NaFeCrO5 (C2/c) was studied in ML-r²SCAN, where its lead of parallel spins over the best other order equals -185 meV per magnetic atom.

Zr5Ti4Ir2Pt2 (I4/m) was studied in ML-r²SCAN, where its reflectance (650 nm) equals 58 %.

Within ML-r²SCAN+rVV10, SrCaMnS3 (Pnma) (at 300 K) is found to have a lattice thermal conductivity of 2.1 W/(m K).

LaPd2SnSb (P4/nmm) was studied in ML-r²SCAN, where its interband ε2 (1.25 eV) equals 15.